Estimated by a model fitted to DFT

Formula, Functional, Remark, Ideal work of separation [J/m2]
cubic ceria(111) on a rhombohedral sodium yttrium sulfide (0001) substrate, ML-r²SCAN+rVV10, -, 0.58
F-43m TiNiSn(110) on F-43m NbFeSb(110), ML-r²SCAN+rVV10, -, 4.58
monoclinic Pt5Se4(001) on an orthorhombic yttrium monosilicide (111) substrate, ML-r²SCAN+rVV10, -, 2.12
scheelite-structured calcium molybdate (001)–iridium(111) interface, ML-r²SCAN+rVV10, this method failed a lab check: a work of adhesion's change between two substrates, 0.85